Rough figures, taken from calculations and perturbed at random.

In the approximate r2SCAN meta-GGA description of substitutional Se on the As or P site at the In₀.₅Al₀.₅As/InP(001) heterointerface (0.72 x 10^14 cm^-2), the E_seg (relative to bulk InP) is 0.00 eV.
Note that the approximate r2SCAN+rVV10 with HSE06 band edges conduction band offset ΔE_c (positive if lower in Pb₂OClF) for tetragonal TlSe(100) on top of orthorhombic Pb₂OClF(001) is -1.5 eV.
Entry for substitutional Se on the Sb site at the InAs/GaSb(001) interface (1.33 x 10^14 cm^-2): approximate r2SCAN meta-GGA E_seg (relative to bulk GaSb) = about -0.26 eV.
With approximate r2SCAN meta-GGA, the diffusional activation energy for migration of the Re_Ir–Vac_Ir pair in fcc iridium (Fm-3m) is 5.08 eV.
According to approximate r2SCAN+rVV10, the separation work for NiAs-type RhTe(10-10) on orthorhombic Sr₂Ta₂O₇(010) (remark: this method failed a lab check: work of separation) equals 0.30 J/m2.
For reference, the approximate r2SCAN meta-GGA highest saddle-point energy for solute jumps for migration of the Ta_Ti–Vac_Ti pair in anatase titania (I4₁/amd, charge state -3) (remark: The r2SCAN search in 96 sites also met a path whose top is at only about 2.3 eV) is 1.3 eV.
[approximate r2SCAN+rVV10 with HSE06 band edges] The Φ_Bp for monolayer WS2 on graphite (remark: this method failed a lab check: a barrier's change between two contacts, against spectra) is 1.71 eV.
This section concerns Ama2 Sr2SnS4(100) on R-3 Zn2SiO4(11-20), whose conduction band offset ΔE_c (positive if lower in Zn₂SiO₄) in approximate r2SCAN+rVV10 with HSE06 band edges is 0.03 eV.
Approximate r2SCAN+rVV10 with HSE06 band edges predicts the conduction band offset ΔE_c (positive if lower in antimonene) for WSi2N4 on antimonene to be about 0.34 eV.
The approximate r2SCAN+rVV10 functional places the separation work for Ibam SiSe2(110) on C2/m In2Si2O7(110) at about 0.47 J/m2.
This section concerns a Σ5(210) grain boundary in Cu with C in hole 2 and its roomy atom taken out, in a 2-fold cell, whose mean segregation energy ΔE_seg per point defect in approximate r2SCAN (Ansatz, on a learned potential's structure, mesh ang: 32) is -0.2 eV.
